# A fitted model's guesses for known or invented materials (not calculations)

When amorphous Co89W4Zr7 is calculated with ML-r²SCAN (remark: a learned potential made the glass), the mass density is 9.3 g/cm3. When amorphous Ge30As8Se62 is calculated with ML-r2SCAN+rVV10 (remark: a learned potential made the glass), the mass density is 4.3 g/cm3. We ran ML-r2SCAN+rVV10 on amorphous Ge17S14Sb31Se38 (remark: a learned potential made the glass) and found that its mass density is 4.8 g/cm3. We ran ML-r2SCAN+rVV10 on amorphous W0.4Zr0.35Hf0.2Al0.05O2.375 (remark: a learned potential made the glass) and found that its mass density is 6.2 g/cm3. We ran ML-r2SCAN+rVV10 on amorphous Ag61Sb24As15 (remark: a learned potential made the glass) and found that its mass density is 8.1 g/cm3. We ran ML-r2SCAN+rVV10 on amorphous Mg0.54Al0.35La0.11O1.23 (remark: a learned potential made the glass) and found that its mass density is 3.6 g/cm3. We ran ML-r2SCAN+rVV10 on amorphous Ge35Sb19Se46 (remark: a learned potential made the glass) and found that its mass density is 5.0 g/cm3. We ran ML-r2SCAN+rVV10 on amorphous Na0.89P0.11O0.72 (remark: a learned potential made the glass) and found that its mass density is 3.0 g/cm3. We ran ML-r2SCAN+rVV10 on amorphous La0.58Nb0.3Si0.12O1.86 (remark: a learned potential made the glass) and found that its mass density is 5.5 g/cm3. When amorphous Zn3Se97 is calculated with ML-r2SCAN+rVV10 (remark: a learned potential made the glass), the mass density is 4.2 g/cm3. When amorphous Hf0.93Sr0.07OxNy (N/(N+O) = 0.37) is calculated with ML-r2SCAN+rVV10 (remark: a learned potential made the glass), the mass density is 9.5 g/cm3. When amorphous Se66Sn22Ta12 is calculated with ML-r2SCAN+rVV10 (remark: a learned potential made the glass), the mass density is 5.7 g/cm3. We ran ML-r2SCAN+rVV10 on amorphous P19Se48S33 (remark: a learned potential made the glass) and found that its mass density is 3.2 g/cm3. We ran ML-r2SCAN+rVV10 on amorphous Ta0.65Bi0.35O2.15 (remark: a learned potential made the glass) and found that its mass density is 8.1 g/cm3. When amorphous Se14Te62Ti24 is calculated with ML-r2SCAN+rVV10 (remark: a learned potential made the glass), the mass density is 5.2 g/cm3. We ran ML-r2SCAN+rVV10 on amorphous Al46Ge39Sn15 oxide (remark: a learned potential made the glass) and found that its mass density is 4.3 g/cm3. We ran ML-r2SCAN+rVV10 on amorphous Bi0.58Pb0.42O1.29 (remark: a learned potential made the glass) and found that its mass density is 8.2 g/cm3. When amorphous Si0.6B0.3Zr0.1O1.85 is calculated with ML-r2SCAN+rVV10 (remark: a learned potential made the glass), the mass density is 2.4 g/cm3. When amorphous Al0.49Ta0.37Nb0.14O2.01 is calculated with ML-r2SCAN+rVV10 (remark: a learned potential made the glass), the mass density is 5.5 g/cm3. We ran ML-r2SCAN+rVV10 on amorphous Sn0.66Hf0.27Zn0.07O1.93 (remark: a learned potential made the glass) and found that its mass density is 7.3 g/cm3. We ran ML-r2SCAN+rVV10 on amorphous Si0.59Ti0.41OxNy (N/(N+O) = 0.38) (remark: a learned potential made the glass) and found that its mass density is 3.2 g/cm3. When amorphous Ta0.61Si0.28Y0.11O2.25 is calculated with ML-r2SCAN+rVV10 (remark: a learned potential made the glass), the mass density is 6.0 g/cm3. We ran ML-r²SCAN on amorphous B8Co75Zr17 (remark: a learned potential made the glass) and found that its mass density is 8.2 g/cm3. We ran ML-r2SCAN+rVV10 on amorphous Y55Sr38Hf7 oxide (remark: a learned potential made the glass) and found that its mass density is 5.1 g/cm3. We ran ML-r2SCAN+rVV10 on amorphous Se41Te28Zn31 (remark: a learned potential made the glass) and found that its mass density is 5.1 g/cm3. When amorphous As8Ge4Se88 is calculated with ML-r2SCAN+rVV10 (remark: a learned potential made the glass), the mass density is 4.2 g/cm3. We ran ML-r2SCAN+rVV10 on amorphous Mg87Al13 oxide (remark: a learned potential made the glass) and found that its mass density is 3.0 g/cm3. When amorphous In44Sn29Ga27 oxide is calculated with ML-r2SCAN+rVV10 (remark: a learned potential made the glass), the mass density is 6.4 g/cm3. When amorphous S25As6Se49Hf20 is calculated with ML-r2SCAN+rVV10 (remark: a learned potential made the glass), the mass density is 5.6 g/cm3. When amorphous Ga0.87Ge0.13O1.565 is calculated with ML-r2SCAN+rVV10 (remark: a learned potential made the glass), the mass density is 5.1 g/cm3. We ran ML-r2SCAN+rVV10 on amorphous Ge33P3Se64 (remark: a learned potential made the glass) and found that its mass density is 4.1 g/cm3. We ran ML-r2SCAN+rVV10 on amorphous Mg0.64Hf0.27La0.09O1.315 (remark: a learned potential made the glass) and found that its mass density is 5.6 g/cm3.